These calculated values have been blurred a little, so none is exact

approximate HSE06 predicts that Al(Zn)-V(Zn) in ZnTe has an association energy (positive means attraction) for Al(Zn)¹⁺ + V(Zn)²⁻ ⇌ (Al(Zn)–V(Zn))¹⁻ of 0.69 eV.
approximate HSE06 predicts that H migration by the interstitial mechanism in InGaAs2 [P-4m2] (ordered zinc-blende, charge +1) has a migration barrier along [0 1 0] of 0.76 eV.
approximate HSE06 predicts that La(Al)-V(Al) in α-Al₂O₃ (remark: La_Al–v_Al(-3) may not be converged; La_Al–v_Al can rearrange into a lower defect; v_Al can rearrange into a lower defect) has an association energy (positive means attraction) for Fermi level at the conduction band minimum of 1.24 eV.
approximate HSE06 gives Zn(Sn)-Zn(Sn) in rutile SnO₂ [P4₂/mnm] (remark: the host may rearrange around Zn_Sn–Zn_Sn(-2)) an association energy (positive means attraction) for Zn(Sn)¹⁻ + Zn(Sn)¹⁻ ⇌ (Zn(Sn)–Zn(Sn))²⁻ of 0.8 eV.
approximate HSE06 gives S(N)-S(N) in AlN an association energy (positive means attraction) for S(N)⁰ + S(N)⁰ ⇌ (S(N)–S(N))⁰ of 0.15 eV.
approximate HSE06 predicts that Sn(In)-Ti(In) in bixbyite In₂O₃ [Ia3̄] has an association energy (positive means attraction) for Fermi level in the middle of the gap of -0.44 eV.
approximate HSE06 gives La(Hf)-Mg(Hf) in ferroelectric orthorhombic HfO₂ a (0/1-) charge transition level above the VBM of 1.1 eV.
approximate HSE06 predicts that Ge(Zr)-V(Zr) in monoclinic ZrO₂ (remark: the host may rearrange around Ge_Zr–v_Zr(-2); the host may rearrange around v_Zr(-2); v_Zr can rearrange into a lower defect) has an association energy (positive means attraction) for Ge(Zr)⁰ + V(Zr)²⁻ ⇌ (Ge(Zr)–V(Zr))²⁻ of 1.43 eV.
approximate r2SCAN gives W migration by the vacancy mechanism in Pt [Fm-3m] (fcc, on Pt's site, paired with a vacancy of Pt) a migration barrier in all three dimensions of 2.07 eV.
approximate HSE06 gives S(O)-Oᵢ in monoclinic Ga₂O₃ (remark: S_O–O_i(+4) can rearrange into a lower defect; S_O–O_i(+4) may not be converged; the host may rearrange around S_O–O_i(+4); S_O(+4) may not be converged; the host may rearrange around S_O(+4)) an association energy (positive means attraction) for S(O)⁴⁺ + Oᵢ⁰ ⇌ (S(O)–Oᵢ)⁴⁺ of 1.17 eV.
approximate HSE06 gives B(Si)-Se(Si) in Si (remark: at or just beyond a band edge in HSE06) a (0/1-) charge transition level below the CBM of -0.16 eV.
approximate HSE06 predicts that Li(Zn)-S(O) in ZnO (remark: Li_Zn probably holds its hole too weakly here) has an association energy (positive means attraction) for Fermi level at the conduction band minimum of 0 eV.
approximate HSE06 gives V(Ca)-Hᵢ in CaF₂ [Fm3̄m] an association energy (positive means attraction) for V(Ca)¹⁻ + Hᵢ¹⁺ ⇌ (V(Ca)–Hᵢ)⁰ of 1.65 eV.
approximate r2SCAN predicts that Si migration by the interstitial mechanism in InGaZnO4 [P2/m] (ordered crystalline, charge +4) (remark: In r2SCAN a form with the displaced host atom further from the guest, or the host further rearranged, lies up to 0.4 eV below the lowest compact form) has a migration barrier along [0 1 0] of 2.12 eV.
approximate HSE06 predicts that As(C)-Be(C) in cubic diamond (C) has an association energy (positive means attraction) for As(C)¹⁺ + Be(C)²⁻ ⇌ (As(C)–Be(C))¹⁻ of 2.34 eV.
approximate HSE06 gives P(Te) in CdTe (remark: the host may rearrange around P_Te(+1)) a (1+/1-) charge transition level below the CBM of 0.95 eV.
approximate HSE06 gives Mg(B)-Si(B) in hexagonal BN an association energy (positive means attraction) for Mg(B)¹⁻ + Si(B)¹⁺ ⇌ (Mg(B)–Si(B))⁰ of 1.76 eV.
approximate HSE06 gives F(O)-V(Sc) in cubic Sc₂O₃ an association energy (positive means attraction) for neutral pair from neutral constituents of 4.7 eV.
approximate r2SCAN gives B migration by the interstitial mechanism in TiO2 [I41/amd] (anatase, charge +3) a migration barrier in all three dimensions of 1.4 eV.
approximate HSE06 predicts that Sc(Ga)-Gaᵢ in GaN (remark: Sc_Ga–Ga_i(+3) has rearranged away from the named sites) has an association energy (positive means attraction) for Fermi level in the middle of the gap of 1.13 eV.
approximate HSE06 predicts that Ga on Hf's site next to a vacancy of O in HfZrO4 [Pc] (an ordered alloy) has an association energy (positive means attraction) for Ga(Hf)¹⁻ + V(O)²⁺ ⇌ (Ga(Hf)–V(O))¹⁺ of 1.08 eV.
approximate HSE06 gives Zr(La)-V(O) in hexagonal La₂O₃ [P3̄m1] a (1+/2-) charge transition level above the VBM of 5.05 eV.
approximate HSE06 gives Y(Hf)-Y(Hf) in HfSiO₄ [I4₁/amd] an association energy (positive means attraction) for Y(Hf)¹⁻ + Y(Hf)⁰ ⇌ (Y(Hf)–Y(Hf))¹⁻ of 0.37 eV.
approximate HSE06 gives B(Si)-Naᵢ in α-quartz SiO₂ [P3₂21] an association energy (positive means attraction) for Fermi level in the middle of the gap of 1.32 eV.